Estimates for ideal, clean interfaces

Formula	Theory	Remark	Work of separation [J/m²]
hcp osmium(0001) on top of antiperovskite Ti3InN(110)	ML-r2SCAN+rVV10	-	5.1
tetragonal BST50(110) [perovskite (100)] on top of tetragonal strontium orthotitanate (001)	ML-r2SCAN+rVV10	-	3
zinc(0001) on top of hafnium germanate (001) (scheelite structure)	ML-r2SCAN+rVV10	this method failed a lab check: a work of adhesion's change between two substrates	0.4
nickel(111) on top of niobium pentoxide (111) (B-type pentoxide structure)	ML-r2SCAN+rVV10	this method failed a lab check: a work of adhesion's change between two substrates	1.3
antiperovskite Ti3InN(110) on top of tetragonal Rb2HgO2(001)	ML-r2SCAN+rVV10	this method failed a lab check: work of separation	3.4
cubic V3Ge(110) on top of orthorhombic palladium monosilicide (111)	ML-r2SCAN+rVV10	-	4.7
Pm-3m YZn(110) on P4/mmm FePt(100)	ML-r2SCAN+rVV10	-	3.6
hexagonal strontium(10-11) on top of rhombohedral RbHoSe2(10-11)	ML-r2SCAN+rVV10	this method failed a lab check: work of separation	0.9
cubic TiW(111) [bcc (111)] on top of fcc gold(111)	ML-r2SCAN+rVV10	-	3.9
hexagonal manganese bismuth (10-10) on top of cubic zinc diselenide (100)	ML-r2SCAN+rVV10	this method failed a lab check: work of separation	1.2
Fm-3m ErAs(100) on F-43m GaN(100)	ML-r2SCAN+rVV10	this method failed a lab check: work of separation	2.4
cubic trivanadium silicide (100) on top of hexagonal titanium monoselenide (10-10)	ML-r2SCAN+rVV10	-	2.7